Estimated by a model fitted to DFT

{"compound": "Hf₂S (0001)/Y₂BiO₂ (101) interface", "method": "ML-estimated r2SCAN+rVV10", "work of separation per unit area [J/m2]": 2.2}
{"compound": "Tl₂O (0001)/AlGaN₂ (010) [wurtzite (10-10)] interface", "method": "ML-estimated r2SCAN+rVV10", "work of separation per unit area [J/m2]": 0.7}